Compound & Method & Remark & Young's modulus E [GPa] \\
\hline
amorphous Zr50Ta50 oxide & ML-r2SCAN+rVV10 & a learned potential made the glass & 114 \\